Estimated by a model fitted to DFT

compound, symmetry, system, functional, result
zinc blende ZnS, F-43m, germanium atom occupying a zinc lattice site neighboring a lithium atom occupying a zinc lattice site (Ge_Zn–Li_Zn), surrogate hybrid DFT (HSE06), pairing energy for Ge_Zn[0] + Li_Zn[-] ⇌ (Ge_Zn–Li_Zn)[-] (isolated defects minus complex) 0.16 eV
diamond cubic silicon, Fd-3m, substitutional vanadium atom neighboring a single vacancy, surrogate hybrid DFT (HSE06), pairing energy for vanadium_Si[+] + Va_Si[0] ⇌ (vanadium_Si–Va_Si)[+] (isolated defects minus complex) 1.41 eV
HfZrO4, Pc, "Ge on Zr's site next to Ta on Hf's site, an ordered alloy", ML-predicted hybrid DFT (HSE06), pairing energy for Ge_Zr[2-] + Ta_Hf[-] ⇌ (Ge_Zr–Ta_Hf)[3-] (isolated defects minus complex) 0.01 eV
cubic yttrium oxide, -, silicon atom occupying an yttrium lattice site neighboring a zinc atom occupying an yttrium lattice site (Si_Y–Zn_Y), ML-predicted hybrid DFT (HSE06), pairing energy for Si_Y[+] + Zn_Y[0] ⇌ (Si_Y–Zn_Y)[+] (isolated defects minus complex) 0.95 eV